Estimated by a model fitted to DFT

Q: What does ML-r2SCAN+rVV10 give for BaGeO3 (001)/SrMg2As2 (10-11)?
A: The work of separation is 0.68 J m⁻².

Task: estimate the ML-r2SCAN+rVV10 result for Ti (0001)/N-terminated Ta2N (0001) (ε-Fe2N type) (remark: this method has passed no lab check, and failed one on pairs that react).
Answer: work of separation 5.63 J m⁻²

Task: estimate the ML-r2SCAN+rVV10 result for RbLuSe2 (10-14)/Rb2ZnCl4 (010).
Answer: work of separation 0.42 J m⁻²

Task: estimate the ML-r2SCAN+rVV10 result for MgV2O6 (001)/FeF2 (001).
Answer: work of separation 0.81 J m⁻²

Q: What does ML-r2SCAN+rVV10 give for P63/mmc Mo2GaC(0001) on I4/mmm TiAl3(001)?
A: The work of separation is 5.01 J m⁻².

Q: What does ML-r2SCAN+rVV10 give for Bi (01-12)/Ta (100)?
A: The work of separation is 2.98 J m⁻².

Q: What does ML-r2SCAN+rVV10 give for V2GaC (0001)/MnPS3 (001) (remark: this method failed a lab check: work of separation)?
A: The work of separation is 3.16 J m⁻².

Q: What does ML-r2SCAN+rVV10 give for YSF (10-10)/KYS2 (10-14)?
A: The work of separation is 0.48 J m⁻².